Machine-learning estimates, not calculations

## monoclinic HfO2 (space group P21/c), cobalt in an interstitial position adjacent to arsenic replacing oxygen
estimated DFT-HSE06 results
remark: shallow levels aren't counted
(4+/3+) CTL above the VBM: 1.69 eV